Surrogate-model predictions

ML-predicted r2SCAN+rVV10 gives Immm Ti3B4(001) deposited on P-31m Ta2N(0001) an interfacial work of separation of 4.2 J/m^2.
ML-predicted r2SCAN+rVV10 predicts that Fm-3m Ca(110) on Fm-3m TaN(100) has an interfacial work of separation of 1.5 J/m^2.
ML-predicted r2SCAN+rVV10 predicts that R-3c LaCuO3(11-20) deposited on C2/c Pd5B2(100) has an interfacial work of separation of 2.5 J/m^2.
ML-predicted r2SCAN+rVV10 gives P63/mmc Ti(10-10) deposited on Pm-3m FeRh(110) an interfacial work of separation of 4.3 J/m^2.
ML-predicted r2SCAN+rVV10 gives C2/m NbSb2(10-1) deposited on Pm-3n Mo3Si(110) an interfacial work of separation of 3.2 J/m^2.
ML-predicted r2SCAN+rVV10 gives Pmmn Ag3Sn(100) on I4/mcm CuAl2(101) an interfacial work of separation of 1.8 J/m^2.
ML-predicted r2SCAN+rVV10 gives Pm-3m ZrIr3(100) on R-3m TlBiS2(10-11) (remark: this method failed a lab check: work of separation) an interfacial work of separation of 2.5 J/m^2.
ML-predicted r2SCAN+rVV10 predicts that Fm-3m GeTe(100) deposited on Ima2 Sr2In2O5(100) has an interfacial work of separation of 1.8 J/m^2.